Estimates, from a fitted model

Columns: ML-estimated total thermal conductivity [W/(m K)]; ML-estimated Debye θ [K]
Mg0.92Ca0.08GeN2Ti0.02O0.03 = 13, 639
Ba2Sr9Mg10In3Sb17 = 1.2, 227
TaCoO4 = 5.3, 496
Ti4Ag2O9 = 2.3, 415
Ge4Hf3Ni3 = 7.5, 354
MnVTe3 = 1.4, 175
MgIn2Te4 = 1.4, 167
ZnSnP1.7As0.3 = 3.5, 340
Dy0.96Al0.04VS4 = 2.0, 272
Tb5(GeH)2 = 2.4, 282
YbCu4B3O10 = 3.6, 429
Fe3TlH6Se2O14 = 2.4, 356
Al1.4Nd0.6Si2O7 = 3.2, 628
Zr0.8Al0.2O1.926 = 3.3, 600
TiCoAs = 10, 482
Ir0.9009Rh0.0091Se2 = 5.2, 250
Sc0.9Yb1.1Si2O7 = 4.7, 550
K6P6Pd3WO24 = 2.5, 298
Ca4GdFe3O10 = 3.4, 474
Li3Ho3Te2S7O31 = 1.5, 348
AgRhBi (F-43m) = 16, 183
GeN3 = 20, 511
LiCuBi = 38, 216
Gd2Si2S7 = 1.3, 279